Approximate values from a learned model.

compound & space group & method & estimated VBM–CBM gap [eV] \\
\hline
C$_{12}$H$_{12}$N$_{4}$ & P2$_{1}$/c, #14 & ML-HSE06 & 3.98 \\
Ba$_{7}$Sn$_{2}$Te$_{8}$Se$_{4}$ & Ama2, #40 & ML-HSE06 & 1.60 \\
K$_{3}$GaS$_{4}$ & I$\bar{4}$3m, #217 & ML-HSE06 & 3.26 \\
YMgZr$_{3}$Al$_{6}$Cu$_{2}$ & Fmm2, #42 & ML-HSE06 & 0.00 \\
K$_{2}$MnV$_{2}$O$_{7}$ & P$\bar{4}$2$_{1}$m, #113 & ML-HSE06 & 3.64 \\
Si(CN$_{2}$)$_{2}$ & Pn$\bar{3}$m, #224 & ML-DD-r²SCANH & 7.76 \\
Ca$_{3}$Al$_{2}$P$_{4}$ & C2/c, #15 & ML-HSE06 & 1.91 \\
CdLa$_{4}$P$_{4}$Se & R3m, #160 & ML-G0W0 with spin-orbit coupling & 1.01 \\
RaPdO$_{2}$ & Pbca, #61 & ML-HSE06 & 2.88 \\
CdSb$_{4}$SeS$_{6}$ & C2/m, #12 & ML-HSE06 & 1.44 \\
K$_{6}$Ac$_{2}$YSb$_{3}$Se$_{12}$ & P2/m, #10 & ML-HSE06 & 1.91 \\
Na$_{2}$MgHfO$_{4}$ & P$\bar{4}$m2, #115 & an ML model of an optimally tuned hybrid with spin-orbit coupling & 6.43 \\